Output of a DFT surrogate for possibly hypothetical materials (not first-principles results).

Calculations on Ba2PbO4 (Pbam) with ML-r2SCAN shifted to the HSE06 gap yield a V-number of 14.6.
With ML-r2SCAN+rVV10 shifted to the HSE06 gap, we obtain for ScOF (P4/nmm, #129) a V-number of 47.3.
With ML-r2SCAN shifted to the HSE06 gap, we obtain for rubidium terbium fluoride (Rb₃TbF₆) (Fm3̄m, #225) a V-number of 93.
With ML-r2SCAN+rVV10 shifted to the HSE06 gap, we obtain for Li₂CaGeO₄ (I4̄2m, #121) a V-number of 53.4.
Calculations on La₃YTe₂O₁₂ (Pmm2, #25) with ML-r2SCAN shifted to the HSE06 gap yield a V-number of 42.3.
With ML-r2SCAN+rVV10 shifted to the HSE06 gap, we obtain for rubidium calcium chloride (Rb₆CaCl₈) (R3̄, #148) a V-number of 49.6.
Calculations on ThAu₃(BO₃)₄ (R32, #155) with ML-r2SCAN+U shifted to the HSE06 gap yield a V-number of 15.1.
Calculations on rubidium vanadium sulfide (Rb₄VS₄) (P4₂/nmc, #137) with ML-r2SCAN+rVV10 shifted to the HSE06 gap yield a V-number of 12.4.
With ML-r2SCAN shifted to the HSE06 gap, we obtain for NaTaAs₂O₆(As₂O₇) (P3̄1c, #163) a V-number of 37.0.
Calculations on strontium cobalt oxide (SrCoO₂) (P3₁21, #152) with ML-r2SCAN+U shifted to the HSE06 gap yield a V-number of 20.4.
With ML-r2SCAN shifted to the HSE06 gap, we obtain for Ni2CdF6 (P-31m) a V-number of 66.
Calculations on Rb2MnSe2 (Ibam) with ML-r2SCAN+rVV10 shifted to the HSE06 gap yield a V-number of 13.2.